Estimates, from a fitted model

# ML-estimated Poisson's ratio; ML-estimated enthalpy of formation [eV/at.]; ML-estimated Young's modulus [gigapascals]
TiSn0.3135C0.0165N0.58, 0.25, -1.35, 256
Ti0.8V0.2O0.93, 0.28, -2.66, 248
Ba3Rh(CO)3, 0.34, -1.67, 57
Li3PS2O2, 0.27, -1.92, 59
Nb3AlN, 0.28, -0.74, 270
SiRu2Rh, 0.32, -0.42, 299
B7H6SN4, 0.28, -0.56, 28.3
Zr5Al0.4Si2.6 (P63/mcm), 0.23, -0.87, 208
Ba3Rh(ZrN)3, 0.30, -1.08, 89
Ga0.93In0.07As0.134Sb0.866, 0.26, -0.22, 80
ScCr3C, 0.26, -0.22, 244
Hf4TiN4Cl (Fm-3m), 0.26, -1.85, 284
La0.24NbHo2.76O7, 0.27, -3.65, 195
RhAu2, 0.38, 0.11, 134
Mo5GeB2, 0.28, -0.36, 361
H4AlO3, 0.19, -1.72, 103
Na9Y2GaF18, 0.27, -3.41, 61
F2, 0.27, -0.22, 8.9
Zr2Al0.19Sn0.81C, 0.23, -0.89, 208
Cs2Al3TcAg9F24, 0.34, -2.39, 46.4
NaTaSiO5, 0.25, -2.97, 149
NbC0.9216N0.0384, 0.22, -0.73, 472
Mo3Ge2 (Pnma), 0.29, -0.17, 274
Zr1.06Ni2Sn1.94, 0.34, -0.53, 135
MgAlO2, 0.23, -3.02, 250